Estimates, from a fitted model

# ML-estimated volume per atom [Å³]; ML-estimated formation enthalpy [eV/atom]; ML-estimated rigidity modulus [GPa]
CsO3PtSm: 17.59 -2.19 39.2
P4/nmm Zn2Si2Y: 17.60 -0.45 44.3
Nb2S3Si6: 16.60 -0.68 77
NNi3O4Pt3Se9: 18.63 -0.41 27.5
ErMnH4C6NO6: 11.72 -1.07 17.0
Cl7O16Pb2Se4Sn10: 19.17 -1.47 22.8
AlCl5H10N2O: 13.19 -0.97 7.5
F14H2HgSb2: 13.93 -2.07 8.3
Si3Sr: 20.6 -0.29 39.8
As4BaBi6O20 (P-1, #2): 14.58 -1.58 35.2
P-3m1 Rb3NaCr2O8: 17.35 -2.07 15.6
As2Fe2NaO9Rb: 14.25 -1.77 31.2
K0.9Li0.1CrSe2: 22.7 -1.03 28.2
CeFO3Si: 12.91 -3.71 58